Estimates, from a fitted model

# ML-estimated electrical resistivity [μΩ cm]; ML-estimated bulk modulus [GPa]; ML-estimated formation enthalpy per atom [eV/atom]; ML-estimated shear modulus G [gigapascals]; ML-estimated average atomic volume [Å³]
Dy3AlC is 128 85 -0.53 62 22.7
AgGe₄Pt is 63 107 -0.13 33.6 18.41
YbScO₂ is 117 149 -3.3 81 12.81
HoRuBi is 98 108 -0.57 44.5 22.4
VTe₅Pt is 82 39.5 -0.30 19.4 26.2
Fe₀.₉Ru₀.₁ is 21.7 164 0.01 82 12.17
PrGePd is 181 105 -1.0 35.3 21.3
PrAl₁.₃₃Si₀.₆₇ is 72 79 -0.68 52 21.9
ZrTiNbRuC₄ is 111 264 -0.66 155 11.07
rhombohedral Ce₀.₃Sm₀.₇ (R3̄m) is 122 31.7 -0.04 17.6 33.8
Fe₂SiPd₃ is 44.6 174 -0.37 60 13.63
TaMn₁₂ is 139 141 -0.07 86 12.60
Dy₃Si₃Ir is 131 112 -1.0 69 19.90
GdAlAg is 70 74 -0.42 34.3 21.5
Zr₄Pd₁.₉₅Sr₀.₀₅O is 330 148 -1.3 37.7 17.43
EuLa₂Ni₇ is 60 94 -0.30 33.2 16.62
Fe₄Nd₀.₈₅Sb₁₁.₉₂V₀.₀₈ is 195 90 -0.20 56 22.2
Au₂Pb₀.₈₅₅₉In₀.₀₉₅₁ is 42.0 96 -0.04 19.5 20.4
Bi₂Pt₃ is 60 134 -0.20 34.9 20.2
NdPdGa4 is 36.3 93 -0.67 43.1 18.46
Co₂Mo₃C is 83 295 -0.09 107 12.14
EuAs₄Au₂ is 195 56 -0.44 19.7 22.3
Co3N is 95 207 0.03 78 9.86
NbGeAs is 313 153 -0.56 87 16.82